ML-r2SCAN gives Al2O3 with a crystalline Hf3TaC4 metal gate, with 4.5 interfacial O atoms per nm² (remark: a learned potential made the glass; this method failed a lab check) a metal gate effective work function of 3.73 eV.